Estimated by a model fitted to DFT

Within ML-predicted r2SCAN+rVV10, SiO2(101) (I-42d) with a B2 YAg(111) overlayer (remark: this method failed a lab check: work of separation) is found to have an interface separation energy of 2.82 J/m^2.
orthorhombic MoP2(010) with a bcc Cs(100) overlayer was studied in ML-predicted r2SCAN+rVV10, where its interface separation energy equals 1.3 J/m^2.
P42/mnm MgH2(110) on I4/mmm Cs2HgO2(001) was studied in ML-predicted r2SCAN+rVV10, where its interface separation energy equals 0.29 J/m^2.
Within ML-predicted r2SCAN+rVV10, Cd(0001) in contact with RuO2(101) (rutile type) (remark: this method has passed no lab check, and failed one on pairs that react) is found to have a work of interfacial separation per unit area of 1.14 J/m^2.
tetragonal Sn(101) with a fcc Cu(111) overlayer was studied in ML-predicted r2SCAN+rVV10, where its interface separation energy equals 2.1 J/m^2.
Pbcn W2C(101) on P63/mmc LaSeF(0001) was studied in ML-predicted r2SCAN+rVV10 (remark: this method failed a lab check: work of separation), where its interface separation energy equals 1.38 J/m^2.
Within ML-predicted r2SCAN+rVV10, Ir(111) in contact with ZrO2-terminated BaZrO3(001) (cubic perovskite type) (remark: this method failed a lab check: a work of adhesion's change between two substrates) is found to have a work of interfacial separation per unit area of 1.32 J/m^2.
Within ML-predicted r2SCAN+rVV10, CuAu(101) on RuB2(210) (ruthenium diboride structure) (remark: this method has passed no lab check, and failed one on pairs that react) is found to have a work of interfacial separation per unit area of 2.81 J/m^2.